compound & method & remark & interface separation energy [J/m²] \\
\hline
I4/mmm TiAl3(101) on Fm-3m LaN(100) & ML-r2SCAN+rVV10 & this method failed a lab check & 2.1 \\